Please note that all values here are machine-learned estimates of the indicated method's results, not actual calculations or measurements. Some random noise has been added.

For the PAs3V cluster in Si, estimated HSE06 gives the cluster binding energy (isolated neutral vacancy and dopants minus the neutral cluster) as 7.1 eV.
The estimated HSE06 number for the interstitial detachment energy (cost of moving the added interstitial far from the cluster, all species neutral) of a single MgV defect in silicon after capturing a single Zr interstitial is 3.20 eV.
The attachment energy (one extra neutral interstitial joining a neutral cluster, positive if bound) for Cr at an interstitial site attached to a cluster of three Bi substituted next to a vacancy in germanium, according to estimated HSE06, is about 1.3 eV.
In estimated HSE06, the interstitial trapping energy (energy before capture minus energy after, neutral charge states throughout) associated with a vacant site bordered by two N in substitutional positions in Ge after capturing an interstitial Li atom is about 2.41 eV.
This section concerns Pd substituting for Si immediately neighbouring the B-on-Si substitution in Si (remark: all defects neutral), whose defect-defect binding energy in estimated HSE06 is 0.24 eV.
The estimated HSE06 prediction for the neutral-pair binding energy (positive when the pair is more stable than its separate neutral parts) of the first-neighbour pair formed by Zr at a site normally held by Si and Bi at a site normally held by Si in Si is 1.11 eV.
If estimated HSE06 is used for a vacancy decorated with one S and one Al on adjacent substitutional sites in Si, the resulting total association energy (energy released when the vacancy and all dopants come together, all species neutral) is 4.2 eV.
System: the B_Si substitutional defect next to substitutional S on the Ge site in SiGe, ordered as zinc blende (the real alloy is random) (remark: all defects neutral); functional: estimated HSE06; defect-pair binding energy: 1.4 eV.
If you need the defect-defect binding energy for Al at an interstitial site and interstitial Hf in adjacent positions in the silicon lattice (remark: all defects neutral), estimated HSE06 gives about 1.6 eV.
For the first-neighbour pair formed by one S atom in place of a host Si atom and the Zr interstitial in Si, estimated HSE06 gives the pairing energy (isolated neutral defects minus neutral pair, positive if bound) as 1.2 eV.
The short answer is that the estimated HSE06 total binding energy for the vacancy-dopant cluster Zn2Be2V in Ge (Fd-3m) (remark: all defects neutral) is 3.5 eV.
[estimated HSE06] The defect-defect binding energy for one Na atom in place of a host Si atom and Re substituting for Si on neighbouring sites in SiGe, ordered as zinc blende (the real alloy is random) (remark: all defects neutral) is about 1.0 eV.
The estimated HSE06 value of the capture energy (drop in energy on adding one neutral interstitial to the neutral cluster) for Cu at an interstitial site added to a single AsV defect in Si (Fd-3m) is 3.9 eV.
Result for substitutional C on the Ge site with one Ta atom in an interstitial position as its nearest neighbour in Ge, estimated HSE06 level, binding energy (cost of moving the two defects far apart, all species neutral): 1.8 eV.
Applied to one Fe atom in an interstitial position in the first coordination shell of O on a host lattice site in silicon, estimated HSE06 gives the defect-pair binding energy (all species neutral, positive for attraction) as 2.16 eV.
Note on a vacancy decorated with one As and three P on adjacent substitutional sites in germanium: cluster binding energy (isolated neutral vacancy and dopants minus the neutral cluster) with estimated HSE06 is 6.06 eV.
